the Pd₂Si–InP(001) interface was studied in ML-r²SCAN, where its areal energy density of the interface equals 0.89 J m-2.
Within ML-r²SCAN, Ca2In on AlP(001) is found to have an areal energy density of the interface of -0.41 J m-2.
the Nb₄N₅–InAlAs₂(001) interface was studied in ML-r²SCAN, where its areal energy density of the interface equals 1.44 J m-2.
the Ti₂AlN–GaN(10-10) interface was studied in ML-r²SCAN, where its areal energy density of the interface equals -1.51 J m-2.
the ZrVSi–Si(001) interface was studied in ML-r²SCAN, where its areal energy density of the interface equals 0.81 J m-2.
the TiAl–ZnTe(110) interface was studied in ML-r²SCAN, where its areal energy density of the interface equals 0.75 J m-2.
TiOs on Ge(001) was studied in ML-r²SCAN, where its areal energy density of the interface equals 1.30 J m-2.
Within ML-r²SCAN, Zr3Si2 on 4H-SiC(000-1) is found to have an areal energy density of the interface of 1.80 J m-2.